Surrogate-model predictions for known or invented materials (not first-principles results):

crystal  symmetry  functional  predicted least direct gap with spin-orbit coupling [eV]
HfVO3  R-3, rhombohedral  ML-GW (G0W0 from r2SCAN)  2.6
Rb2LaScSe4  Pm, monoclinic  ML-HSE06  2.5
protactinium(V) fluoride  P2_1, monoclinic  ML-HSE06  6.4
Ga4GeSb2Se  I-42m, tetragonal  ML-r2SCAN+rVV10  0.2
Zn2InPS2  Imm2, orthorhombic  ML-GW (G0W0 from r2SCAN)  2.5
SrGaTaO5  C2/c  ML-r²SCAN  4.2
Tl5H2F3  C2/m  ML-HSE06  2.6
RbTcO2F4  P-42_1m, tetragonal  ML-HSE06  4.3